Machine-learning estimates, not calculations

Within estimated r2SCAN+rVV10, Pm-3m Pd3Sn(111) on Pna21 BeSiN2(100) (remark: this method failed a lab check: work of separation) is found to have a work of separation W_sep of 2.35 J/m2. Within estimated r2SCAN+rVV10, the Ti₂O₃(011̄2) [R3̄c]/Pd₄Se(001) [P4̄2₁c] interface is found to have a work of separation W_sep of 2.54 J/m2. Within estimated r2SCAN+rVV10, the Ni₂Si(100) [Pnma]/GaP(111)A [F4̄3m] interface (remark: this method failed a lab check: work of separation) is found to have a work of separation W_sep of 2.5 J/m2. Within estimated r2SCAN+rVV10, the Fe(110)–Nb₂C(0001) interface (remark: this method has passed no lab check, and failed one on pairs that react) is found to have a work of separation W_sep of 5.06 J/m2. Within estimated r2SCAN+rVV10, I4/mcm Ni2B(110) on P-3m1 CaO2H2(0001) (remark: this method failed a lab check: work of separation) is found to have a work of separation W_sep of 0.64 J/m2. the PbSe(100) [Fm3̄m]/GeTe(111) [Fm3̄m] interface was studied in estimated r2SCAN+rVV10, where its work of separation W_sep equals 0.36 J/m2. Within estimated r2SCAN+rVV10, the Ni₃C(112̄3) [R3̄c]/BN(0001) [P6₃/mmc] interface (remark: this method failed a lab check: work of separation) is found to have a work of separation W_sep of 0.57 J/m2. P-4m2 AlInAs2(001) [zincblende (100)] on F-43m AlAs(110) was studied in estimated r2SCAN+rVV10, where its work of separation W_sep equals 0.83 J/m2. the VB(010) [Cmcm]/C(110) [Fd3̄m] interface was studied in estimated r2SCAN+rVV10 (remark: this method failed a lab check: work of separation), where its work of separation W_sep equals 5.43 J/m2. Im-3m W(110) on R-3m BaTiF6(11-20) was studied in estimated r2SCAN+rVV10 (remark: this method failed a lab check: work of separation), where its work of separation W_sep equals 0.52 J/m2. Within estimated r2SCAN+rVV10, the Ni₃B(010) [Pnma]/NbRu(110) [P4/mmm] interface is found to have a work of separation W_sep of 5.24 J/m2. the Hf(101̄0) [P6₃/mmc]/Hf₂Ge(101) [I4/mcm] interface was studied in estimated r2SCAN+rVV10, where its work of separation W_sep equals 3.53 J/m2. Within estimated r2SCAN+rVV10, P63/mmc Be(10-11) on Pnma Pt2Ge3(001) is found to have a work of separation W_sep of 2.44 J/m2. Within estimated r2SCAN+rVV10, Pm-3m SmRh(100) on F-43m GaN(110) (remark: this method failed a lab check: work of separation) is found to have a work of separation W_sep of 2.84 J/m2. Within estimated r2SCAN+rVV10, AgMg(110) on Li2O(111) (antifluorite structure) (remark: this method failed a lab check: a work of adhesion's change between two substrates) is found to have a work of separation W_sep of 0.55 J/m2. Within estimated r2SCAN+rVV10, the PrMg(100) [Pm3̄m]/Ca₂ZnN₂(001) [I4/mmm] interface (remark: this method failed a lab check: work of separation) is found to have a work of separation W_sep of 1.4 J/m2.